Estimates from a network trained on simulations for known or invented materials:

[ML-HSEsol] CdZn₂Te₃ (Imm2) (remark: without LO-TO splitting): highest zone-center phonon frequency = 188 cm⁻¹
[ML-r2SCAN] KGeIO₆ (P312) (remark: without LO-TO splitting): highest zone-center phonon frequency = 720 cm⁻¹
[ML-r2SCAN] SrAgP4O12 (C2/c) (remark: without LO-TO splitting): highest zone-center phonon frequency = 1318 cm⁻¹
[ML-r2SCAN] Ta₂MnRu (P4/mmm) (remark: without LO-TO splitting): highest zone-center phonon frequency = 268 cm⁻¹
[ML-r2SCAN] Cs₁₀Ti₃C₂O₁₅ (Imm2) (remark: without LO-TO splitting): highest zone-center phonon frequency = 1480 cm⁻¹
[ML-r2SCAN+U] MgNi₂F₆ (P4₂/mnm) (remark: without LO-TO splitting): highest zone-center phonon frequency = 553 cm⁻¹
[ML-r2SCAN] KCO (C2/m) (remark: without LO-TO splitting): highest zone-center phonon frequency = 2062 cm⁻¹
[ML-r2SCAN+rVV10] LiSn₂O₃(OH)₃ (Pmn2₁) (remark: without LO-TO splitting): highest zone-center phonon frequency = 3203 cm⁻¹
[ML-r2SCAN+U] CaCuMoRu₂O₁₀ (I4mm) (remark: without LO-TO splitting): highest zone-center phonon frequency = 828 cm⁻¹
[ML-r2SCAN+rVV10] Sr₄SbNS (Cmcm) (remark: without LO-TO splitting): highest zone-center phonon frequency = 430 cm⁻¹
[ML-r2SCAN] Y₂PCl₃ (Pbcn) (remark: without LO-TO splitting): highest zone-center phonon frequency = 377 cm⁻¹
[ML-r2SCAN] K₃Sc₃TiS₈ (R3̄m) (remark: without LO-TO splitting): highest zone-center phonon frequency = 345 cm⁻¹
[ML-r2SCAN] Li5AlSi3O10 (Cc) (remark: without LO-TO splitting): highest zone-center phonon frequency = 1093 cm⁻¹
[ML-r2SCAN] NaMg(HIrO₃)₂Br (P2/c) (remark: without LO-TO splitting): highest zone-center phonon frequency = 3543 cm⁻¹
[ML-r2SCAN+U] Mg₂FeSbO₆ (R3) (remark: without LO-TO splitting): highest zone-center phonon frequency = 708 cm⁻¹
[ML-r2SCAN+rVV10] Mn₇Te₁₀ (R32) (remark: without LO-TO splitting): highest zone-center phonon frequency = 205 cm⁻¹
[ML-r2SCAN] CsV3S7 (C2/m) (remark: without LO-TO splitting): highest zone-center phonon frequency = 481 cm⁻¹
[ML-r2SCAN+U] Sc₁₁W₁₂SbO₄₈ (P2/m) (remark: without LO-TO splitting): highest zone-center phonon frequency = 851 cm⁻¹
[ML-r2SCANh] AgBiMo₂O₈ (Pc) (remark: without LO-TO splitting): highest zone-center phonon frequency = 946 cm⁻¹
[ML-r2SCAN] Cs₂PbGe (Ima2) (remark: without LO-TO splitting): highest zone-center phonon frequency = 204 cm⁻¹
[ML-r2SCAN+rVV10] ordered Mg₀.₂₅Hg₀.₇₅Pd (I4̄2m) (remark: without LO-TO splitting): highest zone-center phonon frequency = 215 cm⁻¹
[ML-r2SCAN+U] CuY₂(As₂O₇)₂ (P2₁/c) (remark: without LO-TO splitting): highest zone-center phonon frequency = 961 cm⁻¹
[ML-r2SCAN+rVV10] Bi₄NiTe₇ (P3̄m1) (remark: without LO-TO splitting): highest zone-center phonon frequency = 167 cm⁻¹
[ML-r2SCAN] NaBiPd2O4 (P4/nmm) (remark: without LO-TO splitting): highest zone-center phonon frequency = 604 cm⁻¹